Every entry in this file is a machine-learned estimate of what the listed functional would return, not a calculated or measured result. Some random noise has been added.

At the ML-estimated r2SCAN+rVV10 level, the impurity-modified work of separation for Co(0001) on corundum-type In2O3(01-12) with 1/4 ML of O between them (remark: this method failed a lab check: a work of adhesion's change between two substrates) is about 1.0 J/m².
For reference, the ML-estimated HSE06 interstitial detachment energy (cost of moving the added interstitial far from the cluster, all species neutral) for the Mo interstitial bound to a vacancy whose nearest neighbours include two C in silicon is 3.30 eV.
Result for In substituting for W as a nearest neighbour of the Bi-on-W substitution in bulk 2H-WS2, ML-estimated HSE06 level, pair stabilization energy (energy saved by combining two neutral defects into a neutral complex): 0.47 eV.
The ML-estimated r2SCAN+rVV10 number for the relaxed adhesion energy (work per area to split the interface, minimized over which surface keeps the impurity) of the Ir(001)-on-β-gallia-type Al2O3(100) interface carrying 6.1 atoms/nm² of B (remark: this method failed a lab check: a work of adhesion's change between two substrates) is 1.0 J/m².
Our ML-estimated r2SCAN estimate of the segregation energy (dopant energy at the best interface site minus that inside the semiconductor) for the Bi-on-Si substitution at the interface between amorphous SiO1.22N0.52 and SiGe(001) (remark: an idealized interface; a learned potential made the glass) is -1.34 eV.
Modelling interstitial Co in the interfacial region of RuO2/Ge(001) (remark: an idealized interface) with ML-estimated r2SCAN, one finds that the interface segregation energy is -1.12 eV.
The value we adopt for the ML-estimated HSE06 neutral-pair binding energy (positive when the pair is more stable than its separate neutral parts) of SiGe (F-43m) with the Bi-on-Ge substitution sitting right next to Ru on the Ge sublattice is about 1.09 eV.
According to ML-estimated HSE06, the pairing energy (isolated neutral defects minus neutral pair, positive if bound) for the product of the Co_i defect falling into a vacancy left by a missing O atom in SnO (P4/nmm) equals 1.2 eV.
ML-estimated r2SCAN predicts the segregation energy per dopant atom for Zr at an interstitial site at the buried interface of Ta3Sn-covered Si(111) (remark: an idealized interface) to be -2.51 eV.
The ML-estimated r2SCAN minimum segregation energy (interface minus semiconductor interior, at the most favourable site) for an extra Ni atom between lattice sites placed at the Er (hcp)-on-Si(110) interface (remark: an idealized interface) is about -1.5 eV.
What does ML-estimated HSE06 give for the sequential binding energy (energy with which the preformed neutral cluster holds one further neutral interstitial) of one B atom in an interstitial position added to a vacant site bordered by one Ga in substitutional positions in silicon? 6.70 eV.
Property: neutral-interstitial binding energy; system: the Al_i defect trapped by a vacant site bordered by two Be in substitutional positions in Si; ML-estimated HSE06 value: 4.26 eV.
For reference, the ML-estimated HSE06 neutral binding energy (referenced to the two isolated neutral defects, positive if pairing is favoured) for the Cu_i defect and the Bi-on-Si substitution in adjacent positions in the silicon lattice is about 0.26 eV.
According to ML-estimated HSE06, the pair binding energy (energy of the isolated neutral defects minus that of the neutral pair) for a pair of adjacent defects in SiGe (F-43m) comprising an extra Pt atom between lattice sites and an interstitial Ni atom equals 1.0 eV.
Based on ML-estimated HSE06, the defect binding energy (pair and separate parts all uncharged, positive means bound) for the nearest-neighbour configuration of a single Zr atom replacing Te and a single Mo vacancy in monolayer MoTe2 is estimated at 3.56 eV.
For reference, the ML-estimated r2SCAN+rVV10 work of adhesion (energy per area to part the interface into relaxed surfaces, leaving the impurity where the energy is lower) for the Os(0001)/PdCoO2(01-12) (delafossite structure) interface with O at 2.9 atoms per nm² (remark: this method has passed no lab check, and failed one on pairs that react) is 2.11 J/m2.
